At the ML-r²SCAN and HSE06 level, Sr2Cu2PS5 in C2/m shows an ionic permittivity of 6.3.
According to ML-r²SCAN+U and HSE06, CoGaO3 in Pbca has an ionic permittivity of 5.2.